Machine-learning estimates, not calculations

| crystal | method | remark | ideal work of separation [J/m2] |
|---|---|---|---|
| Pnma PbCl2(001) on F-43m BP(100) | ML-r2SCAN+rVV10 | - | 0.32 |
| Cu3Al(021)/AcH2(111) | ML-r2SCAN+rVV10 | - | 1.73 |
| K2PtCl4(001)/HoN(100) | ML-r2SCAN+rVV10 | - | 0.31 |
| cubic ZrO2(110)/GdTaO4(001) | ML-r2SCAN+rVV10 | - | 1.59 |
| P6/mmm TiB2(10-12) on P42/mnm TiO2(100) | ML-r2SCAN+rVV10 | this method failed a lab check: work of separation | 2.21 |
| AlAs(110)/Au2O3(110) | ML-r2SCAN+rVV10 | - | 3.8 |
| MgAu(100)/GeSe(100) | ML-r2SCAN+rVV10 | this method failed a lab check: work of separation | 1.02 |
| CaSnO3(001)–Au(001) interface | ML-r2SCAN+rVV10 | this method failed a lab check: a work of adhesion's change between two substrates | 1.05 |
| orthorhombic SrZrO3(001)/Sr2Ta2O7(010) | ML-r2SCAN+rVV10 | - | 1.09 |
| Fm-3m HfN(100) on P6/mmm TaB2(10-11) | ML-r2SCAN+rVV10 | - | 2.27 |
| Hf2Si(001)/PbTe(100) | ML-r2SCAN+rVV10 | this method failed a lab check: work of separation | 2.39 |
| Im-3m Nb(111) on Fm-3m ThO2(111) | ML-r2SCAN+rVV10 | this method failed a lab check: work of separation | 1.73 |